Ba5Cr2Ru3F25 (P-1), at 300 K
functional: ML-r²SCAN
lattice thermal conductivity without isotope scattering: 1.27 W/(m K)

HgSrGeS$_4$ (Pccm), 300 K
functional: ML-r2SCAN+rVV10
lattice thermal conductivity without isotope scattering: 1.03 W/(m K)

Ag$_2$SiSe$_2$O (Cmc2$_1$)
functional: ML-r²SCAN
direction-averaged phonon thermal conductivity of the isotopically pure crystal at 300 K from the Boltzmann transport equation with r2SCAN: 0.48 W/(m K)

GaNd$_3$O$_6$ (P2$_1$)
functional: ML-r²SCAN
direction-averaged phonon thermal conductivity of the isotopically pure crystal at 300 K from the Boltzmann transport equation with r2SCAN: 3.4 W/(m K)

WSc$_{23}$Se$_{24}$S$_{24}$ (P1), temperature: 300
functional: ML-r²SCAN
direction-averaged phonon thermal conductivity of the isotopically pure crystal at 300 K from the Boltzmann transport equation with r2SCAN: 1.82 W/(m K)

Ba2Sc2Te5 (C2/m)
functional: ML-r2SCAN+rVV10
direction-averaged phonon thermal conductivity of the isotopically pure crystal at 300 K from the Boltzmann transport equation with r2SCAN: 1.23 W/(m K)

CoBr$_2$ (P$\bar{3}$m1), 300 K
functional: ML-r2SCAN+U+rVV10
lattice thermal conductivity without isotope scattering: 4.0 W/(m K)

Mg2Lu2SeS4 (P-3m1)
functional: ML-r2SCAN+rVV10
direction-averaged phonon thermal conductivity of the isotopically pure crystal at 300 K from the Boltzmann transport equation with r2SCAN: 6.3 W/(m K)